A fitted model's guesses for possibly hypothetical materials.

Ba1 Fe8 N16 Sr3 Zr4 in C2, No. 5; ML-r²SCAN; effective hole mass: 3.8 m_0
Bi2 Mg8 O11 in Aem2, No. 39; ML-r2SCAN+U; effective hole mass: 0.88 m_0
sodium cerate in C2/m, No. 12; ML-r2SCAN+U; effective hole mass: 5.2 m_0
Cd1 In1 Sb1 Te1 in R3m, No. 160; ML-HSE06 with spin-orbit coupling where it matters, averaged at 300 K, over all directions; HSE06 mean hole effective mass m_h*: 0.318 m_0
Am1 Cd1 O6 Sc1 in P-31c, No. 163; ML-r²SCAN; effective hole mass: 3.5 m_0
Ag1 O16 Sc5 Ta1 Ti3 in P1, No. 1; ML-r²SCAN; effective hole mass: 18.8 m_0
Bi1 Cl1 F3 K1 in Pbca, No. 61; ML-r²SCAN; effective hole mass: 6.7 m_0
Pb2In2O5 in P1; ML-r²SCAN; effective hole mass: 1.99 m_0
Cl3 Ga1 Tl1 in Imm2, No. 44; ML-r2SCAN+rVV10; effective hole mass: 1.51 m_0
Ag2 Co1 F16 Li2 Na2 Ni1 in Cmmm, No. 65; ML-r²SCAN; effective hole mass: 9.0 m_0
As1 Cr1 Ga1 O6 in P42nm, No. 102; ML-r2SCAN+U; effective hole mass: 2.39 m_0
Br12 C2 N1 Sc7 in P-1, No. 2; ML-r2SCAN+rVV10; effective hole mass: 8.6 m_0
AgTiPSe5 in P-1; ML-r2SCAN+rVV10; effective hole mass: 1.65 m_0
C2H7CeO8S in P2; ML-r2SCAN+rVV10; effective hole mass: 44 m_0
Hf1 O4 Sn1 in P2/c, No. 13; ML-r2SCAN+rVV10, averaged at 300 K; ⟨m_h*⟩: 2.91 m_0
C19H15FO2 in P4/mmm, No. 123; ML-r2SCAN+rVV10; effective hole mass: 7.7 m_0